Surrogate-model predictions

{"compound": "hexagonal YCu5(10-10) with a tetragonal TiAlN2(001) [rock salt (100)] overlayer", "method": "surrogate r²SCAN+rVV10", "work of separation (WoS) [J/m2]": 2.2}
{"compound": "cubic SrSe(100) with a cubic LaSe(100) overlayer", "method": "surrogate r²SCAN+rVV10", "remark": "this method failed a lab check: work of separation", "work of separation (WoS) [J/m2]": 1.2}
{"compound": "CaF2-type NiSi2(111) with a cubic MgPd(111) overlayer", "method": "surrogate r²SCAN+rVV10", "work of separation (WoS) [J/m2]": 2.7}
{"compound": "cubic FeRh(110) with a cubic YB12(110) overlayer", "method": "surrogate r²SCAN+rVV10", "work of separation (WoS) [J/m2]": 4.6}
{"compound": "SiO2(001) [P4_32_12] with a L12 Ni3Si(100) overlayer", "method": "surrogate r²SCAN+rVV10", "remark": "this method failed a lab check: work of separation", "work of separation (WoS) [J/m2]": 2.4}
{"compound": "tetragonal TaRu(110) with a cubic Cu3Au(111) overlayer", "method": "surrogate r²SCAN+rVV10", "work of separation (WoS) [J/m2]": 3.8}
{"compound": "tetragonal MnGa(001) with a hexagonal close-packed Lu(0001) overlayer", "method": "surrogate r²SCAN+rVV10", "work of separation (WoS) [J/m2]": 3.3}
{"compound": "trigonal Ta2C(01-11) with a tetragonal PdHg(101) overlayer", "method": "surrogate r²SCAN+rVV10", "work of separation (WoS) [J/m2]": 2.7}